Machine-learning estimates, not calculations

In0.5Ga0.5As, with In and Ga in alternate (001) planes (the real alloy is mostly random), substitutional Hf on the Ga site adjacent to the As monovacancy by ML-predicted HSE06 (remark: shallow levels aren't counted) → E_C − ε(+1/0) 0.19 eV
alpha-Al2O3 (R-3c), Zr_Al-Cr_i pair by surrogate HSE06 → binding energy with the Fermi level at the valence band's top -1.18 eV